Calculated results with some random noise added

At the approximate HSE06 level, the +4 state of interstitial Ti atoms in β-Ga2O3 shows an activation energy for migration (along [0 0 1]) of 0.52 eV.